C26H34N4 in P-1 was studied in ML-DFT (r2SCAN), where its κL (avg., isotopically pure, 300 K, r2SCAN-BTE) equals 1.65 W/(m K).